InGaAs2/Hf0.6Zr0.4O2 interface / ML-r2SCAN with hybrid band edges, after melting in r2SCAN (remark: this method failed a lab check) / conduction-edge offset (Hf0.6Zr0.4O2 relative to InGaAs2): 2.62 eV
monoclinic Na3Cd2SbO6 (C2/m) / ML-r2SCAN / formation energy: -1.65 eV/atom